Compound; Symmetry; Functional; Remark; Result
CsSr5SnGe5; P2/m; ML-r2SCAN meta-GGA; -; elastic stiffness C44 20.9 GPa
MgB12N2; Imma; ML-r2SCAN meta-GGA; -; h⁺ polaron binding energy 53 meV
monoclinic Ga2Se3(010) on orthorhombic BaB2Se6(001); -; ML-r²SCAN+rVV10; -; potential step due to the interface dipole 0.18 eV
LaMg2Pd9; No. 166; ML-r2SCAN meta-GGA; -; ρλ product along the best axis 14.1 ×10⁻¹⁶ Ω m²
Ti3ReTc2; No. 123; ML-r2SCAN meta-GGA; -; largest local moment 0.344 Bohr magnetons
lithium peroxide; No. 187; ML-r2SCAN meta-GGA; -; total integrated IR intensity 1205 km/mol
cubic RuAl(100) on top of rhombohedral MoS2(0001); -; ML-r²SCAN+rVV10 with HSE06 band edges; this method failed a lab check; Schottky barrier to the valence band 0.77 eV
V3Co2Pt; No. 74; ML-r2SCAN meta-GGA; -; saturation magnetization 0.078 T
DyPdAg; No. 189; ML-r2SCAN meta-GGA; -; ε″ (interband, 1 eV) 35.1
hexagonal InGaO3(0001) on tetragonal MgSb2O6(100); -; ML-r²SCAN+rVV10; -; potential step due to the interface dipole -0.99 eV
Eu2Al3AsPdPt3; No. 85; ML-r2SCAN meta-GGA; -; ε″ (interband, 1.25 eV) 27.7
Ca2Co2SiC; No. 71; ML-r2SCAN meta-GGA; -; ratio of absorption cross-section to particle volume for a small sphere suspended in water at wavelengths of 700 to 1350 nm 6.15 μm²/μm³